Rough figures, taken from calculations and perturbed at random

[approximate hybrid DFT (HSE06)] monoclinic HfO2, v_Hf-mediated Sn_Hf diffusion, q = -4: [0 0 1] migration barrier = 2.63 eV
[approximate hybrid DFT (HSE06)] monoclinic ZrO2 in P21/c, C on O's site next to Nb on Zr's site: E_bind for Fermi level in the middle of the gap (positive = bound) = -0.04 eV
[approximate hybrid DFT (HSE06)] 3C-SiC, boron dopant on a silicon site paired with a phosphorus dopant on a silicon site: E_bind for neutral defects (positive = bound) = 1.97 eV
[approximate hybrid DFT (HSE06)] c-Si, substitutional tellurium dopant paired with chlorine in an interstitial position (remark: Te_Si–Cl_i(+3) is lower with its parts further apart; at or just beyond a band edge in HSE06): (3+/+) defect level above the top of the valence band = -0.03 eV